Machine-learning estimates, not calculations

## RhSi(110)/Pt₂Si(100) junction
ML-estimated r2SCAN+rVV10 results
work of separation per unit area: 2.89 J/m2